Rough figures, taken from calculations and perturbed at random

alpha-GaN, first-neighbour pair formed by substitutional Al on the Ga site and one Ca atom in place of a host Ga atom / approximate HSE06 / binding energy when E_F lies at mid-gap -0.21 eV